At the ML-r2SCAN+rVV10 level, amorphous Sb75La18Mg7 oxide (remark: a learned potential made the glass) shows a mass per unit volume of 5.78 g/cm^3.

At the ML-r2SCAN+rVV10 level, LuSe3 (2L) (remark: this method failed a lab check) shows an interlayer separation energy of 0.385 J m-2.

According to ML-r2SCAN meta-GGA, LaNi4Cu8 [I4/mmm] has a predicted band gap of 0.00 eV.

At the ML-r2SCAN with HSE06's shift level, zirconium-arsenic-selenium glass (59 at.% Zr, 13 at.% As and 28 at.% Se) (remark: a learned potential made the glass; this method failed a lab check) shows a predicted Tauc optical gap of 2.70 eV.

At the ML-DD-RSH-CAM level, a vacant hydrogen site (Va_H) in sodium hydride [Fm-3m] (remark: further charges may be stable) shows an ε(0/-) − Ev of 5.66 eV.

At the ML-r2SCAN meta-GGA level, Ho2SiO4Te [Pbcm] shows a conduction-band effective mass of 1.52 m_e.

According to ML-HSE06+SOC, MgS/CdS0.9375Te0.0625 on MgS0.5Se0.5(001) (remark: this method failed a lab check) has an electron barrier from MgS into CdS0.9375Te0.0625 of -1.45 eV.

At the ML-r2SCAN with hybrid band edges level, the interface between a-Al0.9Nd0.1O1.09N0.27 and GaN (remark: a learned potential made the glass; this method failed a lab check; 4f levels left out) shows an electron barrier from GaN into Al0.9Nd0.1O1.09N0.27 of 2.08 eV.